Gd3AgSiS7 in P63, (10-10) surface, from the bulk band edges | ML-r²SCAN | ionization energy: 5.81 eV